CaSrMnS3 (space group Pnma)
functional: ML-r2SCAN+rVV10 shifted to the HSE06 gap
direct absorption at 589 nm: 0 per μm

CsNa7Co8F32 (space group Cm)
functional: ML-r2SCAN+U shifted to the HSE06 gap
direct absorption at 589 nm: 0 per μm

Cl10Cs4I2Sn2Te (space group P21/m, #11)
functional: ML-r2SCAN+rVV10 shifted to the HSE06 gap
direct absorption at 589 nm: 0 per μm

Cu(NH3)2I2 (space group Cmcm)
functional: ML-r2SCAN+rVV10 shifted to the HSE06 gap
direct absorption at 589 nm: 0 per μm

BaFe5O7 (space group P21/m, #11)
functional: ML-r2SCAN+U shifted to the HSE06 gap
direct absorption at 589 nm: 3 per μm

AmCu2F8K (space group I422, #97)
functional: ML-r2SCAN shifted to the HSE06 gap
direct absorption at 589 nm: 0 per μm

BiF2I4Sm (space group P-1, #2)
functional: ML-r2SCAN shifted to the HSE06 gap + spin-orbit coupling
direct absorption at 589 nm: 0 per μm

MnSb2Se4 (space group C2/m, #12)
functional: ML-r2SCAN+rVV10 shifted to the HSE06 gap
direct absorption at 589 nm: 14 per μm

MnO6Sb2 (space group Pbcn, #60)
functional: ML-r2SCAN+U shifted to the HSE06 gap
direct absorption at 589 nm: 0 per μm

GeSi2As3 (space group C2/m)
functional: ML-r2SCAN shifted to the HSE06 gap
direct absorption at 589 nm: 3 per μm

As2Ba3S7 (space group C2/c, #15)
functional: ML-r2SCAN+rVV10 shifted to the HSE06 gap
direct absorption at 589 nm: 0 per μm

BiCdO5P (space group P-1, #2)
functional: ML-r2SCAN shifted to the HSE06 gap + spin-orbit coupling
direct absorption at 589 nm: 0 per μm

Rb2Na2PdO4 (space group C2/m)
functional: ML-r2SCAN shifted to the HSE06 gap
direct absorption at 589 nm: 0 per μm

Ca6S5Se (space group C2/m, #12)
functional: ML-r2SCAN shifted to the HSE06 gap
direct absorption at 589 nm: 0 per μm

Li4CaTeO6 (space group C2)
functional: ML-r2SCAN shifted to the HSE06 gap
direct absorption at 589 nm: 0 per μm

As4Se7Sn (space group P-3m1, #164)
functional: ML-r2SCAN+rVV10 shifted to the HSE06 gap
direct absorption at 589 nm: 81 per μm

Si4GeSb6 (space group Cc)
functional: ML-r2SCAN+rVV10 shifted to the HSE06 gap
direct absorption at 589 nm: 30 per μm

Si10H12N2O5 (space group P21)
functional: ML-r2SCAN+rVV10 shifted to the HSE06 gap
direct absorption at 589 nm: 0 per μm

CaF5Ga (space group P212121, #19)
functional: ML-r2SCAN shifted to the HSE06 gap
direct absorption at 589 nm: 0 per μm

Cs3Pb2RbSn2 (space group Cc, #9)
functional: ML-r2SCAN shifted to the HSE06 gap + spin-orbit coupling
direct absorption at 589 nm: 40 per μm

Al3H5AsO3 (space group P21/c)
functional: ML-r2SCAN+rVV10 shifted to the HSE06 gap
direct absorption at 589 nm: 0 per μm

C4H16B2N2 (space group P-1, #2)
functional: ML-r2SCAN+rVV10 shifted to the HSE06 gap
direct absorption at 589 nm: 0 per μm

H9MgTc (space group P63/mmc, #194)
functional: ML-r2SCAN shifted to the HSE06 gap
direct absorption at 589 nm: 0 per μm

LiNdO8S2 (space group P21/c, #14)
functional: ML-r2SCAN shifted to the HSE06 gap
direct absorption at 589 nm: 0 per μm

Cs2PuS4Sc (space group P2/m, #10)
functional: ML-r2SCAN+rVV10 shifted to the HSE06 gap
direct absorption at 589 nm: 0 per μm

H30N2O8Se32 (space group P1, #1)
functional: ML-r2SCAN+rVV10 shifted to the HSE06 gap
direct absorption at 589 nm: 0 per μm

Ca4F7H7Zn3 (space group C2/c, #15)
functional: ML-r2SCAN shifted to the HSE06 gap
direct absorption at 589 nm: 0 per μm

F25Rb7SnW3Zr (space group R-3m, #166)
functional: ML-r2SCAN+U shifted to the HSE06 gap
direct absorption at 589 nm: 0 per μm

MnIn2Ge2S6 (space group Pnma)
functional: ML-r2SCAN shifted to the HSE06 gap
direct absorption at 589 nm: 2 per μm

Br6InNa2Pu (space group R3, #146)
functional: ML-r2SCAN shifted to the HSE06 gap + spin-orbit coupling
direct absorption at 589 nm: 0 per μm

GaKO6Ti2 (space group Cc, #9)
functional: ML-r2SCAN+rVV10 shifted to the HSE06 gap
direct absorption at 589 nm: 0 per μm

CsGaP3 (space group C2/m, #12)
functional: ML-r2SCAN+rVV10 shifted to the HSE06 gap
direct absorption at 589 nm: 0 per μm